# Output of a DFT surrogate (not calculations)

We ran an ML model of the study of a defect (r2SCAN, against HSE06's band edges) on the Al_Si defect in hexagonal silicon carbide (SiC) [P6_3mc] (remark: further charges may be stable) and found that its E_f(defect) at E_F = (E_V + E_C)/2 for the most favorable chemical potentials is 0.67 eV. When interstitial H in InVO4 [Cmcm] (in the growth that favours it most) is calculated with ML-r2SCAN with HSE06 band edges (remark: further charges may be stable), the formation energy with the Fermi level at midgap is 0.08 eV. We ran ML-r2SCAN with HSE06 band edges on Dy on Bi's site in Ce5Bi3Sb2Pt5 [P-4] (in the growth that favours it most) (remark: further charges may be stable) and found that its formation energy with the Fermi level at midgap is 1.60 eV. We ran an ML model of the study of a defect (r2SCAN, against HSE06's band edges, with one trapped carrier's self-interaction removed) on the Ga_Si defect in trigonal GaSiO3 [P-31m] (remark: further charges may be stable) and found that its E_f(defect) at E_F = (E_V + E_C)/2 for the most favorable chemical potentials is 0.79 eV. We ran ML-r2SCAN with HSE06 band edges on the Li_Pa defect in triclinic Pa2O4S [P-1] (at the chemical potential limit most favorable to the defect) (remark: further charges may be stable) and found that its formation energy with the Fermi level at midgap is 2.42 eV. When interstitial Pd in InAlN2 [Pmc21] is calculated with an ML model of the study of a defect (r2SCAN, against HSE06's band edges) (remark: further charges may be stable), the E_f(defect) at E_F = (E_V + E_C)/2 for the most favorable chemical potentials is 5.26 eV. When Ni on Si's site in Lu2SiO5 [C2/c] (in the growth that favours it most) is calculated with ML-r2SCAN with HSE06 band edges (remark: further charges may be stable), the formation energy with the Fermi level at midgap is 1.30 eV. When interstitial Mo in NbSbO4 [Cm] is calculated with an ML model of the study of a defect (r2SCAN, against HSE06's band edges) (remark: further charges may be stable), the E_f(defect) at E_F = (E_V + E_C)/2 for the most favorable chemical potentials is 1.53 eV. When Mo on Zn's site in Zn2Mo3O8 [P63mc] (in the growth that favours it most) is calculated with ML-r2SCAN with HSE06 band edges (remark: further charges may be stable), the formation energy with the Fermi level at midgap is 0.35 eV. When the V_O defect in monoclinic LiBaCO3 [P2_1/c] (at the chemical potential limit most favorable to the defect) is calculated with ML-r2SCAN with HSE06 band edges (remark: further charges may be stable), the formation energy with the Fermi level at midgap is 1.63 eV. When the O_Sb defect in tetragonal SrMgSbF [P4/nmm] (at the chemical potential limit most favorable to the defect) is calculated with ML-r2SCAN with HSE06 band edges (remark: further charges may be stable), the formation energy with the Fermi level at midgap is 1.37 eV. We ran ML-r2SCAN+rVV10 with HSE06 band edges on In vacancy in InAl2Sb3 [Cc] (in the growth that favours it most) (remark: further charges may be stable) and found that its formation energy with the Fermi level at midgap is 1.99 eV. When the O_S defect in monoclinic K2AsS3 [C2/m] is calculated with an ML model of the study of a defect (r2SCAN+rVV10, against HSE06's band edges) (remark: further charges may be stable), the E_f(defect) at E_F = (E_V + E_C)/2 for the most favorable chemical potentials is 0.50 eV. We ran ML-r2SCAN with HSE06 band edges on the Zr_Lu defect in tetragonal lutetium tantalate (LuTaO4) [I4_1/a] (at the chemical potential limit most favorable to the defect) (remark: further charges may be stable) and found that its formation energy with the Fermi level at midgap is -1.16 eV. When the Li_Zn defect in orthorhombic ordered Hg0.25Zn0.75O [Pmn2_1] is calculated with an ML model of the study of a defect (r2SCAN, against HSE06's band edges) (remark: further charges may be stable), the E_f(defect) at E_F = (E_V + E_C)/2 for the most favorable chemical potentials is 1.21 eV. We ran ML-r2SCAN+rVV10 with HSE06 band edges on the As_S defect in hexagonal Te2S [P6_3mc] (at the chemical potential limit most favorable to the defect) (remark: further charges may be stable) and found that its formation energy with the Fermi level at midgap is 0.79 eV. We ran an ML model of the study of a defect (r2SCAN, against HSE06's band edges) on the B_i defect in rhombohedral bismuth aluminum oxide (Bi3AlO6) [R3] (remark: further charges may be stable) and found that its E_f(defect) at E_F = (E_V + E_C)/2 for the most favorable chemical potentials is 1.64 eV. When interstitial H in Cs3KTe2 [P-4m2] (in the growth that favours it most) is calculated with ML-r2SCAN+rVV10 with HSE06 band edges (remark: further charges may be stable), the formation energy with the Fermi level at midgap is 1.54 eV. When the C_Sb defect in orthorhombic sodium gold antimonide (Na2AuSb) [Cmcm] (at the chemical potential limit most favorable to the defect) is calculated with ML-r2SCAN+rVV10 with HSE06 band edges (remark: further charges may be stable), the formation energy with the Fermi level at midgap is 3.70 eV. When the Hg_Al defect in monoclinic strontium copper aluminum sulfide (SrCuAlS3) [P2_1/m] is calculated with an ML model of the study of a defect (r2SCAN, against HSE06's band edges) (remark: further charges may be stable), the E_f(defect) at E_F = (E_V + E_C)/2 for the most favorable chemical potentials is 0.27 eV. When the Zr_S defect in tetragonal ZrP2S6 [P4_2/m] (at the chemical potential limit most favorable to the defect) is calculated with ML-r2SCAN+rVV10 with HSE06 band edges (remark: further charges may be stable), the formation energy with the Fermi level at midgap is 3.18 eV. When the Cu_i defect in rhombohedral bismuth molybdenum oxide (Bi6MoO12) [R-3] is calculated with an ML model of the study of a defect (r2SCAN, against HSE06's band edges, with one trapped carrier's self-interaction removed) (remark: further charges may be stable), the E_f(defect) at E_F = (E_V + E_C)/2 for the most favorable chemical potentials is 0.60 eV. We ran ML-r2SCAN with HSE06 band edges on the F_O defect in orthorhombic indium niobium oxide (InNbO3) [Pbca] (at the chemical potential limit most favorable to the defect) (remark: further charges may be stable) and found that its formation energy with the Fermi level at midgap is 0.41 eV. When the Se_P defect in chalcopyrite BeSnP2 (at the chemical potential limit most favorable to the defect) is calculated with ML-r2SCAN with HSE06 band edges (remark: further charges may be stable), the formation energy with the Fermi level at midgap is 1.11 eV.